Predictions of a model fitted to DFT for possibly hypothetical materials (not first-principles results).

compound	symmetry	functional	electron effective mass [electron masses]
Mg2TeS	Pmma	ML-r2SCAN+rVV10	0.28